# Neural-network predictions for materials that may not exist (not simulated directly)

Crystal & Space group & Method & Remark & Result \\
\hline
hexagonal Ti$_6$MnIn$_2$ & P$\bar{6}$2m & ML-r²SCAN & - & SOC-corrected cohesive energy 4.08 eV atom⁻¹ \\
CrP3O9 & C2/c & ML-HSE06 & - & predicted min. direct gap 5.40 eV \\
Fm-3m PtSn2(111) on P4mm BaTiO3(100) & - & ML-r2SCAN+rVV10 with HSE06 band edges & this method failed a lab check & φ$_{Bp}$ 3.10 eV \\
tetragonal Zr$_2$VPt & P4/mmm & ML-r²SCAN & - & lightness in the CIE L*a*b* color space 79.9 \\
MnCo2PtN & P4/mmm & ML-r²SCAN & - & σ$_{abs}$/V for a small spherical nanoparticle in water at λ = 700–1350 nm 4.96 μm²/μm³ \\
tetragonal ScMn$_2$Sb$_2$ & I4/mmm & ML-r²SCAN & - & ε$_2$^inter(1.5 eV) 19.5 \\
rhombohedral NbZrP$_4$ & R$\bar{3}$ & ML-r²SCAN & - & bulk resistivity times mean free path along the axis where the product is largest 31.1 ×10⁻¹⁶ Ω m² \\
orthorhombic Sr$_2$InAlO$_5$ & Cmc2$_1$ & ML-r2SCAN+SOC & - & r2SCAN gap with SOC 3.44 eV \\